Machine-learning estimates, not calculations

ML-predicted r2SCAN gives In substituting Si and migrating via a Si vacancy in NiSi [Pnma] (orthorhombic) a long-range migration barrier of 1.94 eV.
ML-predicted r2SCAN gives substitutional Y on the Rh sublattice diffusing with a Rh vacancy in fcc Rh an energy barrier for diffusion (excluding formation) of 2.12 eV.
estimated r2SCAN predicts that the -1 state of W in interstitial configuration in Si (diamond-cubic) has a long-range migration barrier of 1.4 eV.
ML-estimated r2SCAN gives the Cd_Al–V_Al complex [-4] in wurtzite AlN a kinetic barrier to long-range diffusion of 2.4 eV.
surrogate r2SCAN predicts that the interstitial Ge atom with charge 0 in YF3 (orthorhombic) has a migration energy of 0.72 eV.
ML-predicted r2SCAN predicts that the +3 state of the Ga interstitial in ZrO2 [P42/nmc] (tetragonal) has a diffusion barrier of 1.65 eV.
ML-HSE06 predicts that migration of interstitial Au in LiTaO3 [R3c] (rhombohedral, charge +1) has a long-range migration barrier of 1.31 eV.
ML-estimated HSE06 predicts that Pt(i) in charge state 0 in LaAlO3 [R-3c] (rhombohedral) has a migration energy of 1.41 eV.